ML-r²SCAN+rVV10 gives CsBiSe (No. 31) (at 300 K) a phonon frequency below which 90% of the heat is carried of 74.1 1/cm. ML-DFT-r2SCAN predicts that K3NbZn5Se5O4 (No. 5) (at 300 K) has a phonon frequency below which 90% of the heat is carried of 108 1/cm.